Estimates from a network trained on simulations for known or invented materials (not calculations)

With an ML model of the study of a defect (r2SCAN, against HSE06's band edges), we obtain for V on Si's site in Cu2ZnSiTe3S (space group Cm) (remark: further charges may be stable) an energy of formation of the defect with the Fermi energy at the gap centre, in the growth limit that favours it of 1.0 eV.